# Output of a DFT surrogate for possibly hypothetical materials

When CoCu<sub>2</sub>Cl<sub>6</sub> [C2/m] is calculated with ML-r²SCAN+U, the bulk modulus is 17.4 GPa.
When Sr2Ta6Mn3Tl4 [P2/m] is calculated with ML-r²SCAN+rVV10, the bulk modulus is 75 GPa.
When Ni<sub>5</sub>TiMgS<sub>6</sub> [P6<sub>3</sub>/m] is calculated with ML-r²SCAN+rVV10, the bulk modulus is 85 GPa.
We ran ML-DFT (r2SCAN) on CoGeInN3 [Cmc2_1] and found that its bulk modulus is 165 GPa.